Rough figures, taken from calculations and perturbed at random.

This section concerns I4/mcm Mo5Si3(110) on P63/mmc GaSe(0001) (remark: this method failed a lab check: a barrier's change between two metals on one substrate), whose Schottky barrier Φn in approximate r2SCAN+rVV10 with HSE06 band edges is about 0.53 eV.
In this work, the Schottky barrier Φn for the Ag(100)/1L PdSe2 junction (remark: this method failed a lab check: a barrier's change between two contacts, against spectra) at the approximate r2SCAN+rVV10 with HSE06 band edges level is 1.0 eV.
For zircon-type YPO4(100) with a Mo(110) overlayer, the approximate r2SCAN+rVV10 with HSE06 band edges Schottky barrier Φn is about 3.32 eV.
Approximate r2SCAN+rVV10 with HSE06 band edges | Cmcm HfGe2(021) on I-42d AgGaS2(101) (remark: this method failed a lab check: a barrier's change between two metals on one substrate) | Schottky barrier Φn | 0.31 eV
Estimated Schottky barrier Φn for monolayer MoS2 on Re(0001) (remark: this method failed a lab check: a barrier's change between two contacts, against spectra) (approximate r2SCAN+rVV10 with HSE06 band edges): about 0.64 eV.
When the cubic PdCu3(100)/hexagonal CdSe(11-20) contact (remark: this method failed a lab check: a barrier's change between two metals on one substrate) is treated with approximate r2SCAN+rVV10 with HSE06 band edges, the Schottky barrier Φn is -0.1 eV.
Approximate r2SCAN with HSE06 band edges predicts the Schottky barrier Φn for MgY on GaN(10-10) (remark: this method failed its lab check) to be about 1.19 eV.
In approximate r2SCAN+rVV10 with HSE06 band edges, the Schottky barrier Φn associated with Sb(0001) on BeO(11−20) (wurtzite structure) is 5.49 eV.
The approximate r2SCAN with HSE06 band edges number for the Schottky barrier Φn of the Hf2Si/Si(111) interface, with segregated B (remark: this method failed its lab check) is about 0.79 eV.
The table lists the approximate r2SCAN with HSE06 band edges Schottky barrier Φn for the Sc/AlGaAs2(110) interface (remark: this method failed a lab check: a barrier's change between two contacts on one III–V crystal; this method failed a lab check: a barrier's change between two nitrides or other such compounds on Si or Ge) as 0.3 eV.
Estimated Schottky barrier Φn for pseudobrookite-type Ta3N5(011) with an Ir(111) overlayer (approximate r2SCAN+rVV10 with HSE06 band edges): about 0.35 eV.
